Machine-learning estimates, not calculations

## Fm-3m Th(100) on P-6m2 NbN(10-11)
estimated r²SCAN+rVV10 results
work per unit area to separate the interface into two free surfaces: 2.97 J m-2

## molybdenum(110)–Sn-terminated zirconium tin carbide (0001) interface
estimated r²SCAN+rVV10 results
remark: this method has passed no lab check, and failed one on pairs that react
reversible work per unit area to separate the interface into two free surfaces: 3.62 J m-2

## cubic calcium oxide (100) covered by NaCl-type potassium hydride (110)
estimated r²SCAN+rVV10 results
work per unit area to separate the interface into two free surfaces: 0.44 J m-2

## Pm-3m FeNi3(110) on Pm-3m PrCd(100)
estimated r²SCAN+rVV10 results
work per unit area to separate the interface into two free surfaces: 3.75 J m-2

## P4/nmm Ta2Se(001) on P6422 TaSi2(0001)
estimated r²SCAN+rVV10 results
work per unit area to separate the interface into two free surfaces: 0.89 J m-2

## CsCl-type YAg(111) covered by CsCl-type TbMg(100)
estimated r²SCAN+rVV10 results
work per unit area to separate the interface into two free surfaces: 2.2 J m-2

## cubic TiPtSn(110) covered by spinel magnesium scandium sulfide (110)
estimated r²SCAN+rVV10 results
work per unit area to separate the interface into two free surfaces: 1.26 J m-2

## cubic YPo(100) covered by tetragonal Zr9S2(001)
estimated r²SCAN+rVV10 results
work per unit area to separate the interface into two free surfaces: 1.78 J m-2